These notes report only estimates from a machine-learned model of what the named methods would give, not calculations or measurements. Some random noise has been added.

For the Fe_i-V_Ce complex in fluorite CeO2, the binding energy of the complex (positive if bound) for neutral pair from neutral constituents at the ML-predicted DFT-HSE06 level of theory is 4.84 eV.
At the ML-predicted DFT-HSE06 level, the binding energy E_b (isolated defects minus complex) for neutral pair from neutral constituents for Sb on S's site next to Ta on Zn's site in zinc-blende ZnS (F-43m) is 3.2 eV.
The ML-predicted DFT-HSE06 result for the association energy (neutral defects, > 0 is attractive) of Br on S's site next to interstitial B in 2H-WS2 (P63/mmc) is 0.50 eV.
We consider a zinc dopant on a germanium site complexed with an oxygen interstitial in rutile GeO2, for which the ML-predicted DFT-HSE06 E_bind for neutral defects (isolated defects minus complex) is about 0.59 eV.
With the ML-predicted DFT-HSE06 functional, the E_bind (positive if bound) for neutral defects for Ge on Hf's site next to Pd on Hf's site in HfZrO4 (Pc, an ordered alloy) works out to 0.6 eV.
For boron-site platinum complexed with the fluorine interstitial in zinc blende BAs, ML-predicted DFT-HSE06 gives the pair binding energy (energy cost of separating the pair) for neutral defects as about 1.15 eV.
In ML-predicted DFT-HSE06, the complex binding energy for neutral pair from neutral constituents (positive = bound) associated with a Sn substitutional on In paired with an interstitial Cr atom (Sn_{In}–Cr_{i}) in bixbyite diindium trioxide (No. 206) is -0.5 eV.
Q: What is the ML-predicted DFT-HSE06 complex binding energy (neutral defects, energy released on pairing) for Sn(Ga)–W(In) in CuAu-type In₀.₅Ga₀.₅As (ordered arrangement of the alloy atoms)? A: 0.4 eV.
With the ML-predicted DFT-HSE06 functional, the E_bind for neutral pair from neutral constituents (positive means attraction) for the Ta_Ga-Hf_i associate in zincblende gallium(III) arsenide (F-43m, No. 216) works out to about 1.4 eV.
Q: What is the ML-predicted DFT-HSE06 binding energy (positive if they attract) (between neutral defects) for a pair made of a vacancy on the C sublattice and a substitutional As impurity at the Si site in 3C-silicon carbide? A: 1.9 eV.
With exchange and correlation described by ML-predicted DFT-HSE06, the E$_{b}$ (positive means attraction) for neutral defects for a nearest-neighbor $\mathrm{F_{S}}$–$\mathrm{Mg_{Mo}}$ pair in molybdenite (MoS$_{2}$) (P6$_{3}$/mmc, No. 194) is about 1.9 eV.
For the binding energy (positive if they attract) (between neutral defects) for Ru_i-Fe_i in C-type Y2O3, the ML-predicted DFT-HSE06 value is 0.66 eV.
Note that the ML-predicted DFT-HSE06 binding energy (positive if they attract) (between neutral defects) for the Cl–La complex (Cl_i–La_Si) in zinc-blende carborundum is 1.43 eV.
ML-predicted DFT-HSE06 predicts the binding energy (positive if they attract) (between neutral defects) for a hydrogen interstitial defect neighboring an aluminum interstitial defect (H_i–Al_i) in zinc(II) oxide (ZnO) to be 1.1 eV.
Checked the ML-predicted DFT-HSE06 E_bind for neutral defects (energy released on pairing) for the Zr–P complex (Zr_W–P_Se) in 2H-tungsten diselenide (#194) and got 0.41 eV.
For the Ni-Br pair (Ni_Ca–Br_F) in fluorite CaF₂, the E_bind for neutral pair from neutral constituents (positive if bound) at the ML-predicted DFT-HSE06 level of theory is 1.40 eV.
